Estimated by a model fitted to DFT

ML-predicted r²SCAN+rVV10 gives Fm-3m Cu(111) on P-3m1 CaZn2P2(0001) (remark: this method failed a lab check: work of separation) a work of separation of 1.71 J/m².
ML-predicted r²SCAN+rVV10 gives cubic Pd(110) on top of tetragonal Zn3P2(100) (remark: this method failed a lab check: work of separation) a work of separation of 3.13 J/m².
ML-predicted r²SCAN+rVV10 gives cubic InAs(110) on top of cubic SnTe(110) a work of separation of 0.74 J/m².
ML-predicted r²SCAN+rVV10 predicts that the MgB-terminated aluminium diboride-type MgB2(10−14)–Tl(0001) interface (remark: this method has passed no lab check, and failed one on pairs that react) has a work of separation of 1.3 J/m².
ML-predicted r²SCAN+rVV10 gives hexagonal LaGa2(10-11) on top of tetragonal CoSn2(100) a work of separation of 1.85 J/m².
ML-predicted r²SCAN+rVV10 gives cubic TiRe(110) on top of cubic YZn(110) a work of separation of 3.49 J/m².
ML-predicted r²SCAN+rVV10 gives P63/mmc Ti2GaN(0001) on Immm LiC(101) (remark: this method failed a lab check: work of separation) a work of separation of 3.15 J/m².
ML-predicted r²SCAN+rVV10 gives Pnma NiGe(001) on Pm-3m YAg(100) a work of separation of 3.23 J/m².